Surrogate-model predictions

formula	symmetry	case	method	remark	result
silicon	-	In at a Si site paired with a N atom at an interstitial site	surrogate HSE06	-	fixed-charge binding energy (q = 0) 1.09 eV
monoclinic zirconium oxide	P2_1/c	diffusion of interstitial vanadium, singly positive	surrogate r2SCAN	-	migration barrier 2.65 eV
crystalline InGaZnO4, with Ga and Zn ordered in rows	-	substitutional S on the O sublattice beside B on the Zn site	ML-HSE06	shallow levels aren't counted	+3/+1 level, VBM-referenced 0.9 eV
wurtzite ZnO	P63mc	Ag_Zn-Ca_Zn pair	ML-estimated HSE06	shallow levels aren't counted	CBM-referenced depth of ε(0/-1) 1.33 eV
Al	Fm-3m	Se_Al bound to a nearest-neighbour Al vacancy, fcc	estimated r2SCAN	-	migration barrier 1.05 eV
wurtzite AlN	-	Ga_Al-Ta_Al complex	ML-predicted HSE06	-	binding energy (positive if they attract) (Ga_Al(0) + Ta_Al(0) → Ga_Al–Ta_Al(0)) 0.07 eV
monoclinic HfO2	P21/c	tin on the hafnium site beside a N_O substitution	ML-HSE06	shallow levels aren't counted	+3/+2 thermodynamic level (from VBM) 1.4 eV
3C-SiC	F-43m	B_C substitution next to Zn substituting for C	ML-HSE06	shallow levels aren't counted	transition level above valence band (+2/+1) 0.06 eV
beta-Ga2O3	C2/m	S at a site normally held by O and interstitial O on neighbouring sites	ML-predicted HSE06	-	binding energy at E_F = the conduction band's bottom 0.48 eV
diamond	-	Be_C-Te_C complex	ML-estimated HSE06	-	fixed-charge binding energy for Be_C(-1) + Te_C(+2) → Be_C–Te_C(+1) 4.53 eV
Si2N2O	Cmc21	vacancy of Si next to interstitial Na	ML-HSE06	-	binding energy (positive if they attract) (between neutral defects) 5.57 eV
α-Al2O3	-	complex of Fe at an Al site and a vacant Al site	ML-estimated HSE06	-	binding energy (attraction positive) for Fe_Al(+1) + v_Al(0) → Fe_Al–v_Al(+1) 0.88 eV
wurtzite GaN	-	Ba_Ga-Mn_Ga pair	ML-HSE06	-	energy gain upon Ba_Ga(+1) + Mn_Ga(+1) → Ba_Ga–Mn_Ga(+2) 0.61 eV
diamond-cubic Ge	Fd-3m	complex of N at a Ge site and W in place of one Ge atom	ML-HSE06	-	reaction energy gain for N_Ge(0) + W_Ge(+1) → N_Ge–W_Ge(+1) 1.87 eV
SnO2	-	interstitially diffusing Fe in charge state 0, rutile	surrogate r2SCAN	-	migration barrier 0.4 eV
zinc-blende BAs	-	Pd_i [+1]	surrogate r2SCAN	-	hopping barrier for long-range diffusion 1.1 eV
Hf0.5Zr0.5O2 in hafnia's polar orthorhombic form, with Hf and Zr in alternate (001) planes	-	Ta replacing a Hf atom next to an extra, interstitial Fe atom	surrogate HSE06	-	binding energy (positive if they attract) (between neutral defects) 0.41 eV
zinc-blende GaP	-	Ta interstitial [+2]	surrogate HSE06	-	hopping barrier for long-range diffusion 1.87 eV
HfSiO4	I41/amd	migration of interstitial N, zircon-type, charge -1	estimated r2SCAN	-	migration barrier 1.18 eV
SiO2	P3221	Se migration by the vacancy mechanism, α-quartz, on O's site, paired with a vacancy of O, charge 0	ML-predicted r2SCAN	-	rate-limiting migration barrier 4.78 eV
β-Si3N4	-	Cr_i defect immediately neighbouring N substituting for Si	surrogate HSE06	shallow levels aren't counted	+1/0 thermodynamic level (from VBM) 1.8 eV
ZnTe	-	Te-site O with an adjacent Te vacancy carrying total charge 0, zinc-blende	ML-HSE06	-	hopping barrier for long-range diffusion 2.1 eV
WSe2	P63/mmc	vanadium migration by the interstitial mechanism, bulk 2H, charge +3	ML-predicted hybrid DFT (HSE06)	-	migration barrier 1.43 eV
α-quartz GeO2	P3121	nearest-neighbour pair of the S_O substitutional defect and substitutional Cd on the Ge site	ML-estimated HSE06	-	binding energy associated with Cd_Ge(0) + S_O(+2) → Cd_Ge–S_O(+2) 4.51 eV